{"formula": "BaCa6Se15Sn8", "sg": "Pmn2_1", "case": "Sn_i center", "xc": "ML-HSE06", "remark": "further charges may be stable", "transition level above valence band (+1/0) [eV]": 0.77}
{"formula": "ordered Sr0.5Ca0.5AlGaO4 (111)", "sg": "Pmmn", "xc": "ML-r2SCAN", "ionization potential [eV]": 5.62}
{"formula": "rutile-structured MgF2(100) with a CuPd(110) overlayer", "xc": "ML-r2SCAN+rVV10 with HSE06 band edges", "electron barrier [eV]": 2.96}
{"formula": "AcCdOSb", "sg": "P4/nmm", "xc": "ML-r2SCAN", "mean electron effective mass [electron masses]": 0.252}
{"formula": "AuGaRu", "sg": "I4/m", "xc": "ML-r2SCAN", "predicted band gap [eV]": 0.00}
{"formula": "O6RaSr2", "sg": "C2/m", "xc": "ML-r2SCAN", "formation energy [eV per atom]": -2.01}
{"formula": "FeIrV2 (001)", "sg": "P-4m2", "xc": "ML-RPBE", "adsorption energy of H by RPBE [eV]": -0.57}
{"formula": "CdCu2GeS2Te2", "sg": "C2", "case": "Rh_Ge center", "xc": "ML-HSE06", "remark": "further charges may be stable", "transition level above valence band (+1/0) [eV]": 0.21}
{"formula": "trigonal boria-structured B2O3(01−11) with an Os(0001) overlayer", "xc": "ML-r2SCAN+rVV10", "remark": "this method failed a lab check", "work of separation [J/m²]": 0.54}
{"formula": "CoSr on amorphous ZrO2 with 7 O/nm² between them", "xc": "ML-r2SCAN", "remark": "a learned potential made the glass", "unrelaxed work of separation [J/m²]": 2.87}
{"formula": "amorphous silicon aluminum boron zirconium oxynitride (Al/(Si+Al+B+Zr) = 0.2, B/(Si+Al+B+Zr) = 0.19, Zr/(Si+Al+B+Zr) = 0.19, N/(N+O) = 0.44)", "xc": "ML-r2SCAN with HSE06's shift", "remark": "a learned potential made the glass; this method failed a lab check", "predicted Tauc gap [eV]": 3.87}
{"formula": "Se", "sg": "P3_121", "case": "P_Se center", "xc": "ML-HSE06", "remark": "further charges may be stable", "transition level above valence band (0/-1) [eV]": 0.58}
{"formula": "VW7(P2O7)8", "sg": "P-1", "xc": "ML-r2SCAN+U", "remark": "without LO-TO splitting", "highest zone-center phonon frequency [cm⁻¹]": 1325}
{"formula": "a-Se0.47Te0.44As0.09", "xc": "ML-r2SCAN+D3", "remark": "a learned potential made the glass", "predicted gap without tail states [eV]": 1.11}
{"formula": "AgPt5Zn4", "sg": "P4/mmm", "xc": "ML-r2SCAN", "formation energy [eV per atom]": -0.50}
{"formula": "CaCrAl11", "sg": "C2/m", "case": "(131) surface", "xc": "ML-r2SCAN", "work function [eV]": 4.04}